Properties predicted by machine learning for known or invented materials (not simulated directly)

## Al₃Zn₂CuO₈ (R3̄m)
ML-DD-r2SCANH results
predicted E_g: 3.40 eV

## melt-quenched amorphous silicon lanthanum magnesium oxynitride (Si₀.₄₉La₀.₃₆Mg₀.₁₅O₁.₄₃₁N₀.₁₅₉)
an ML model of a learned potential results
density ρ: 4.24 g/cm³

## W₃Re₂Ga₆Al₄ (I4/mmm)
ML-DFT (r2SCAN) results
bulk resistivity at room temperature: 38.7 μΩ cm

## Y2Zr5CoRhPb3 (C2)
ML-DFT (r2SCAN) results
free-carrier plasma frequency: 1.88 eV